Rough figures, taken from calculations and perturbed at random.

In the case of monolayer LaOCl stacked on monolayer ZrS<sub>3</sub> (remark: this method failed a lab check: barrier for holes), the barrier height for holes going from ZrS<sub>3</sub> to LaOCl from approximate r2SCAN+rVV10 with HSE06 band edges is 1.3 eV.
Within the approximate r2SCAN+rVV10 with HSE06 band edges approximation, the barrier height for holes going from Mo<sub>0.5</sub>W<sub>0.5</sub>Te<sub>2</sub> to HfNCl for HfNCl on Mo0.5W0.5Te2 (remark: this method failed a lab check: barrier for holes) takes the value 2.97 eV.
With the approximate r2SCAN+rVV10 with HSE06 band edges functional, the barrier height for holes going from SnSe<sub>2</sub> to SnSe for SnSe on SnSe2 (remark: unreliable, as it has next to no gap; this method failed a lab check: barrier for holes) works out to -1.33 eV.
The short answer is that the approximate r2SCAN+rVV10 with HSE06 band edges barrier height for holes going from BiITe to LaOCl for monolayer LaOCl stacked on monolayer BiITe (remark: this method failed a lab check: barrier for holes) is about 2.52 eV.
Within approximate r2SCAN+rVV10 with HSE06 band edges, the barrier height for holes going from MoTeSe to WTeS for monolayer WTeS stacked on monolayer MoTeSe (remark: this method failed a lab check: barrier for holes) comes to about 0.87 eV.
Property: barrier height for holes going from HfNI to InSe; system: monolayer InSe stacked on monolayer HfNI (remark: this method failed a lab check: barrier for holes); approximate r2SCAN+rVV10 with HSE06 band edges value: about 1.35 eV.
The barrier height for holes going from Bi<sub>2</sub>Te<sub>2</sub>Se to SnS<sub>2</sub> obtained with approximate r2SCAN+rVV10 with HSE06 band edges for monolayer SnS<sub>2</sub> stacked on monolayer Bi<sub>2</sub>Te<sub>2</sub>Se (remark: this method failed a lab check: barrier for holes) is about 1.78 eV.
System: monolayer BiOBr stacked on monolayer SnSe<sub>2</sub> (remark: this method failed a lab check: barrier for holes); functional: approximate r2SCAN+rVV10 with HSE06 band edges; barrier height for holes going from SnSe<sub>2</sub> to BiOBr: 1.35 eV.
Evaluating the barrier height for holes going from PtSe<sub>2</sub> to Bi<sub>2</sub>Se<sub>3</sub> for monolayer Bi<sub>2</sub>Se<sub>3</sub> stacked on monolayer PtSe<sub>2</sub> (remark: this method failed a lab check: barrier for holes) with approximate r2SCAN+rVV10 with HSE06 band edges gives 0.8 eV.
Result for monolayer WSeS stacked on monolayer PtSTe (remark: this method failed a lab check: barrier for holes), approximate r2SCAN+rVV10 with HSE06 band edges level, barrier height for holes going from PtSTe to WSeS: 0.88 eV.
Turning to HfNBr on In2Se3-tet (remark: this method failed a lab check: barrier for holes), the approximate r2SCAN+rVV10 with HSE06 band edges barrier height for holes going from In<sub>2</sub>Se<sub>3</sub>-tet to HfNBr amounts to 1.5 eV.
The barrier height for holes going from BiOCl to BN that approximate r2SCAN+rVV10 with HSE06 band edges assigns to BN on BiOCl (remark: this method failed a lab check: barrier for holes) is -1.3 eV.
Note on ZrSeS on Bi2Te3 (remark: this method failed a lab check: barrier for holes): barrier height for holes going from Bi<sub>2</sub>Te<sub>3</sub> to ZrSeS with approximate r2SCAN+rVV10 with HSE06 band edges is about 0.4 eV.
